Estimates for ideal, clean interfaces

At the ML-r2SCAN+rVV10 level, Fm-3m Pd(111) on F-43m AlAs(111)B (remark: this method failed a lab check: work of separation) shows a work of separation of 2.86 J/m².
According to ML-r2SCAN+rVV10, a cubic TiIr₃(111)/fcc Al(111) stack has a work of separation of 5.26 J/m².
According to ML-r2SCAN+rVV10, a rhombohedral B₁₃C₂(011̄2)/C15 NdPt₂(110) stack has a work of separation of 3.67 J/m².
According to ML-r2SCAN+rVV10, Pnma ThS2(001) on Fm-3m Rb2PtCl6(100) has a work of separation of 0.5 J/m².
At the ML-r2SCAN+rVV10 level, the NiSi₂(111) (fluorite type)–Au(111) interface (remark: this method has passed no lab check, and failed one on pairs that react) shows a work of separation of 2.3 J/m².
According to ML-r2SCAN+rVV10, I41/amd YSi2(001) on Fm-3m AgCl(100) (remark: this method failed a lab check: work of separation) has a work of separation of 1.15 J/m².
According to ML-r2SCAN+rVV10, the SiO₂(001) (α-cristobalite structure)–NiAl(110) interface (remark: this method failed a lab check: a work of adhesion's change between two substrates) has a work of separation of 2.02 J/m².
According to ML-r2SCAN+rVV10, a tetragonal TiAl₃(101)/hexagonal Dy(101̄1) stack has a work of separation of 2.79 J/m².